Estimated by a model fitted to DFT

compound, symmetry, case, theory, remark, result
monoclinic HfO2, P21/c, P_Hf-Co_i pair, ML-HSE06, shallow levels aren't counted, depth of the 0/-1 level below the CBM 1.37 eV
hexagonal GaN, -, complex of substitutional Fe on the Ga site and the W-on-Ga substitution at nearest-neighbour separation, surrogate HSE06, shallow levels aren't counted, transition level below conduction band (+3/+2) 2.29 eV
corundum (Al2O3), -, complex of a Be_Al substitution and a Ni atom at an interstitial site, ML-predicted HSE06, shallow levels aren't counted, transition level below conduction band (0/-1) 3.14 eV